Calculated results with some random noise added

4H-SiC in P63mc, As on Si's site next to a vacancy of Si
functional: approximate HSE06
remark: As_Si–v_Si(0) can rearrange into a lower defect; As_Si–v_Si can rearrange into a lower defect
transition level above valence band (0/-1): 1.72 eV

α-quartz SiO2 in P3221, N_O-V_O pair
functional: approximate HSE06
remark: N_O–v_O(0) has rearranged away from the named sites
energy lowering upon pairing, N_O(0) + v_O(0) → N_O–v_O(0): 1.41 eV

wurtzite GaN in P63mc, nearest-neighbor pair of Mg replacing a Ga atom and substitutional Ca on the Ga sublattice
functional: approximate HSE06
binding energy (positive if they attract) (Ca_Ga(0) + Mg_Ga(0) → Ca_Ga–Mg_Ga(0)): 0.71 eV

InP in F-43m, 0 state of the interstitial Sn atom, zinc-blende
functional: approximate r2SCAN
hopping barrier for long-range diffusion (in all three dimensions): 0.76 eV

crystalline InGaZnO4, with Ga and Zn ordered in rows, nearest-neighbor pair of a Zn atom occupying a Ga site and Zn at a Ga site
functional: approximate HSE06
+1/0 level relative to the VBM: 0.15 eV

diamond cubic Si, complex of Te at a Si site and a Te atom occupying a Si site
functional: approximate HSE06
charge transition level (+2/+1) below the conduction band minimum: 0.12 eV

α-Al2O3, O vacancy beside a Zn atom occupying an Al site
functional: approximate HSE06
binding energy (positive if they attract) (Zn_Al(0) + v_O(+2) → Zn_Al–v_O(+2)): 0.66 eV

HfZrO4 in Pc, complex of La occupying one Zr site and the La_Zr substitutional defect at nearest-neighbour separation, an ordered alloy
functional: approximate HSE06
binding energy (positive if they attract) (La_Zr(-1) + La_Zr(-1) → La_Zr–La_Zr(-2)): -0.01 eV

wurtzite AlN, complex of H at an interstitial site and a single Zr atom replacing Al at nearest-neighbour separation
functional: approximate HSE06
remark: at or just beyond a band edge in HSE06
transition level above valence band (-1/-2): 5.16 eV

cubic AlAs, substitutional Te on the As sublattice next to Te in place of one As atom
functional: approximate HSE06
remark: the host may rearrange around Te_As–Te_As(0)
complex binding energy for total charge 0: 0.17 eV

zinc-blende SiGe in F-43m, complex of As substituting for Si and a vacant Si site at nearest-neighbour separation, an ordered alloy
functional: approximate HSE06
remark: As_Si–v_Si(+1) can rearrange into a lower defect; at or just beyond a band edge in HSE06
transition level above valence band (+2/+1): -0.03 eV

monoclinic HfO2 in P21/c, 1NN complex of Nb occupying one Hf site with the Sc_Hf substitutional defect
functional: approximate HSE06
binding energy of the -2 complex: 0.12 eV

diamond (C), O on C's site next to S on C's site
functional: approximate HSE06
binding energy of the complex formed via O_C(0) + S_C(+2) → O_C–S_C(+2): 2.52 eV

rock-salt MgO, Ti atom occupying a Mg site beside Ga substituting for Mg
functional: approximate HSE06
transition level below conduction band (+3/+2): 4.24 eV

hafnon (HfSiO4), F on the O site next to P at a Si site
functional: approximate HSE06
CBM-referenced depth of ε(0/-4): 0.94 eV

ZnS, Cl_S bound to a nearest-neighbour S vacancy, q = +1, zinc-blende
functional: approximate r2SCAN
migration enthalpy (in all three dimensions): 2.27 eV

bixbyite In2O3, C on the O site paired with a W_In substitution
functional: approximate HSE06
remark: C_O–W_In(+5) has rearranged away from the named sites; the host may rearrange around C_O–W_In(+5); C_O–W_In(+5) may not be converged; a level of C_O–W_In may be missing
fixed-charge binding energy (q = +5): -1.54 eV